crystal	symmetry	theory	remark	result
Al₃InY	Cc	ML-r2SCAN+U	-	elastic stiffness C66 40.2 GPa
W(110) on top of BaSO₄(100) (baryte structure)	-	ML-r2SCAN+rVV10	this method failed a lab check	wetting angle θ 145 deg
Ba₄YO₁₀B₃	Cm	ML-r2SCAN	-	slope of Eg versus pressure 63 meV/GPa
ScFeCo	Imma	ML-r2SCAN	-	spectral position of the reflectivity minimum 431 nm
Cu₃Au(111) on top of LaOBr(001) (matlockite structure)	-	ML-r2SCAN+rVV10	this method failed a lab check	wetting angle θ 141 deg
LiB2O4	I-42d	ML-r2SCAN and HSE06	-	energy-harvesting figure of merit FOM_max 1.97 GPa
Ti₃Ru₃Ge₂Ga	P-62m	ML-r2SCAN	-	reflectivity at 450 nm 55.5 %
YNiBC	P4/nmm	ML-r2SCAN	-	elastic stiffness C11 282 GPa
ReBr₄	P2/c	ML-r2SCAN+rVV10	-	energy of zero-point lattice vibrations 24.1 meV atom⁻¹
SnCaSe₂	R-3m	ML-r2SCAN+rVV10 shifted to the HSE06 gap	-	lowest photon energy with direct absorption coefficient α_dir ≥ 1 μm⁻¹ 1.83 eV
AlIrTiZn	F-43m	ML-r2SCAN	-	density-of-states mass md* for holes 3.9 m0
AgCdNaO₂	P1	ML-HSE06	-	refractive index anisotropy (Δn) 0.106
K3ZrF7	Cm	ML-HSE06	-	predicted min. direct gap 8.47 eV
Hf₄CrS₈	R-3m	ML-r2SCAN	-	density of states at the Fermi energy 0.320 per eV per atom
Ag₃Mg₇	C2/m	ML-r2SCAN	-	spectral width of the indefinite-permittivity range 0.000 eV
GaCoGe₂	Cmcm	ML-r2SCAN	-	density of states at the Fermi energy 0.269 per eV per atom
Ca₃GdO₃As	P2₁/c	ML-r2SCAN	-	phonon contribution to the Helmholtz free energy (T = 600 K) -103 meV atom⁻¹
Pd₂CaF₈	I422	ML-r2SCAN	-	E(VB) − E(VB−1) 0.002 eV
Y6FeAs2	P-62m	ML-r2SCAN+rVV10	-	d ln M/d ln V 0.78
MgTi5Ga2	Amm2	ML-r2SCAN	-	total magnetic moment per atom 0.001 μB per atom
Sc₄Zr₃HfSeS₃	P3m1	ML-r2SCAN+rVV10	-	density of states at the Fermi energy 0.502 per eV per atom
KNaFeHf4O10	P-1	ML-r2SCAN+U and HSE06	-	infrared intensity IIR of the strongest IR-active phonon 2144 km/mol
PdIr₂Sn₂FeMg₂	C2	ML-r2SCAN	-	reflectivity at 633 nm 51.2 %
Ti₄Ge₂N	Fd-3m	ML-r2SCAN	-	imaginary part of the dielectric constant due to interband transitions at 1 eV 36.4
La2PdSi3	Fmmm	ML-r2SCAN	-	imaginary part of the dielectric constant due to interband transitions at 1.5 eV 17.5
TiInPt2Rh2Ga2	R-3	ML-r2SCAN	-	speed of sound (transverse waves) 1.91 km s⁻¹
GaAlGeS₄	Fd-3m	ML-rev-vdW-DF2	-	theoretical density 3.47 g/cm3
Ni₃Mn₂Sb₄	P4₂/m	ML-r2SCAN	-	μ0M 0.354 T
Al₄GeTe	P4/nmm	ML-r2SCAN	-	solar absorptance of an opaque sample 41.7 %
Cu₂Sc₂Si₃	Cmcm	ML-r2SCAN	-	Fermi-surface rms average of vF 4.30 ×10⁵ m/s
CoAu6Ge	Pm-3m	ML-r2SCAN	-	imaginary part of the dielectric constant due to interband transitions at 2 eV 19.1
Ca₄Sr₂Ba₃	C2/m	ML-r2SCAN	-	reflectivity at 633 nm 68.5 %